Estimates, from a fitted model

Columns: ML-estimated band gap [eV]; ML-estimated atomic volume Ω [Å³/atom]; ML-estimated static dielectric constant; ML-estimated formation enthalpy [eV/at.]; ML-estimated linear thermal expansion coefficient [10⁻⁶/K]
Cmcm Ba0.99Sr0.01ScCuTe3 1.01 28.8 18 -1.33 16
Cd4As2F3 1.44 18.93 18 -1.25 17
Zn0.57Hg0.43Se 0.93 25.0 14 -0.56 6.0
gold monosulfide (AuS) 1.10 21.0 13 -0.04 16
Sr3Ag2(HfS4)2 2.25 22.6 20 -1.73 13
Cmce Cs4Sr3F10 9.91 22.2 7.7 -3.60 25
La3CoO6 2.25 14.79 19 -3.15 11
Bi4Si(SO3)4 3.22 15.10 27 -1.48 12